Estimates for ideal, clean interfaces

Formula; Theory; Remark; Work of separation [J/m²]
I41/amd CaCrO4(100) on P63/mmc Li3P(0001); surrogate r2SCAN+rVV10; -; 0.73
TaAs2 (10-1) (C2/m)/La (0001) (P63/mmc); surrogate r2SCAN+rVV10; -; 2.66
Co2Al9 (001) (P21/c)/FeAs2 (101) (Pnnm); surrogate r2SCAN+rVV10; this method failed a lab check: work of separation; 2.81
Nb5Te4 (100) (I4/m)/LaGa2 (0001) (P6/mmm); surrogate r2SCAN+rVV10; -; 1.34
HfH2 (101) (I4/mmm)/TiAl3 (112) (I4/mmm); surrogate r2SCAN+rVV10; -; 2.55
MoN (11-20) (P63mc)/NaScO2 (0001) (R-3m); surrogate r2SCAN+rVV10; this method failed a lab check: work of separation; 0.63
R32 Ni3Se2(01-12) on I4/mmm Ba2ZnN2(110); surrogate r2SCAN+rVV10; this method failed a lab check: work of separation; 0.67
Pm-3m NiAl(110) on I-42d SiO2(100); surrogate r2SCAN+rVV10; this method failed a lab check: work of separation; 2.16
CdSe (0001)A (P63mc)/CdS (111)A (F-43m); surrogate r2SCAN+rVV10; -; 1.13
HfSi (001) (Pnma)/NdSb (100) (Fm-3m); surrogate r2SCAN+rVV10; -; 1.41
Pnma Co2Si(100) on Pm-3m LuMg(110); surrogate r2SCAN+rVV10; -; 4.4
Ga2AsP (100) (P-4m2) [zincblende (110)]/GaN (11-20) (P63mc); surrogate r2SCAN+rVV10; -; 1.47
HoTe (100) (Fm-3m)/TaC (100) (Fm-3m); surrogate r2SCAN+rVV10; -; 1.31
InTe (111) (Fm-3m)/SrGa2Te4 (010) (Cccm); surrogate r2SCAN+rVV10; this method failed a lab check: work of separation; 0.53
P63/mmc Ru(0001) on Fm-3m ErAs(100); surrogate r2SCAN+rVV10; -; 2.76
P42/mnm RuO2(100) on P63/mmc Ti2AlN(0001); surrogate r2SCAN+rVV10; -; 6.2